1. Na$_{0.5}$K$_{0.5}$TaO$_3$–LaSc$_{0.5}$Ga$_{0.5}$O$_3$ heterointerface on a (001) PbSnO$_3$ substrate: an ML model of a dielectric-dependent hybrid + SOC (remark: this method failed a lab check) conduction band offset (LaGa$_{0.5}$Sc$_{0.5}$O$_3$ relative to K$_{0.5}$Na$_{0.5}$TaO$_3$) 2.66 eV
2. YInO$_3$–Ca$_{0.5}$Ba$_{0.5}$TiO$_3$ heterointerface on a (001) NaTa$_{0.25}$Nb$_{0.75}$O$_3$ substrate: an ML model of a dielectric-dependent hybrid + SOC (remark: this method failed a lab check) conduction band offset (Ba$_{0.5}$Ca$_{0.5}$TiO$_3$ relative to YInO$_3$) -1.60 eV
3. β-AlGaO$_3$–β-Ga$_{1.5}$In$_{0.5}$O$_3$ heterointerface on a ($\bar{2}$01) β-Ga$_2$O$_3$ substrate: an ML model of a dielectric-dependent hybrid + SOC (remark: this method failed a lab check) conduction band offset (β-In$_{0.5}$Ga$_{1.5}$O$_3$ relative to β-AlGaO$_3$) -1.03 eV
4. Pb$_{0.5}$Ba$_{0.5}$TiO$_3$–BaTiO$_3$ heterointerface on a (001) SrZrO$_3$ substrate: an ML model of a dielectric-dependent hybrid + SOC (remark: this method failed a lab check) conduction band offset (BaTiO$_3$ relative to Ba$_{0.5}$Pb$_{0.5}$TiO$_3$) 0.06 eV
5. SrSnO$_3$–BaZrO$_3$ heterointerface on a (001) Ca$_{0.5}$Pb$_{0.5}$HfO$_3$ substrate: an ML model of a dielectric-dependent hybrid + SOC (remark: this method failed a lab check) conduction band offset (BaZrO$_3$ relative to SrSnO$_3$) 1.22 eV
6. β-Ga$_2$O$_3$–β-AlGa$_{0.75}$In$_{0.25}$O$_3$ heterointerface on a ($\bar{2}$01) β-In$_2$O$_3$ substrate: an ML model of a dielectric-dependent hybrid + SOC (remark: this method failed a lab check) conduction band offset (β-AlIn$_{0.25}$Ga$_{0.75}$O$_3$ relative to β-Ga$_2$O$_3$) 0.63 eV
7. KNb$_{0.75}$Ta$_{0.25}$O$_3$–PbHfO$_3$ heterointerface on a (001) PrScO$_3$ substrate: an ML model of a dielectric-dependent hybrid + SOC (remark: this method failed a lab check) conduction band offset (PbHfO$_3$ relative to KTa$_{0.25}$Nb$_{0.75}$O$_3$) 1.02 eV
8. Sr$_{0.5}$Pb$_{0.5}$Zr$_{0.75}$Hf$_{0.25}$O$_3$–SrZrO$_3$ heterointerface on a (001) K$_{0.5}$Ag$_{0.5}$TaO$_3$ substrate: an ML model of a dielectric-dependent hybrid + SOC (remark: this method failed a lab check) conduction band offset (SrZrO$_3$ relative to Sr$_{0.5}$Pb$_{0.5}$Zr$_{0.75}$Hf$_{0.25}$O$_3$) 0.55 eV
9. PbGeO3/PbTi0.75Ge0.25O3 on Sr0.5Ca0.5TiO3(001): an ML model of a dielectric-dependent hybrid + SOC (remark: this method failed a lab check) conduction band offset (PbTi$_{0.75}$Ge$_{0.25}$O$_3$ relative to PbGeO$_3$) 1.92 eV
10. CaTiO$_3$–AgSbO$_3$ heterointerface on a (001) AgNbO$_3$ substrate: an ML model of a dielectric-dependent hybrid + SOC (remark: this method failed a lab check) conduction band offset (AgSbO$_3$ relative to CaTiO$_3$) -2.35 eV
11. β-In$_{0.5}$Al$_{0.5}$GaO$_3$–β-In$_{0.25}$Al$_{0.75}$GaO$_3$ heterointerface on a (010) β-Al$_{0.5}$In$_{0.5}$GaO$_3$ substrate: an ML model of a dielectric-dependent hybrid + SOC (remark: this method failed a lab check) conduction band offset (β-Al$_{0.75}$In$_{0.25}$GaO$_3$ relative to β-Al$_{0.5}$In$_{0.5}$GaO$_3$) 0.53 eV
12. SrSnO$_3$–Sr$_{0.5}$Pb$_{0.5}$Sn$_{0.75}$Ge$_{0.25}$O$_3$ heterointerface on a (001) SrTiO$_3$ substrate: an ML model of a dielectric-dependent hybrid + SOC (remark: this method failed a lab check) conduction band offset (Sr$_{0.5}$Pb$_{0.5}$Sn$_{0.75}$Ge$_{0.25}$O$_3$ relative to SrSnO$_3$) -0.48 eV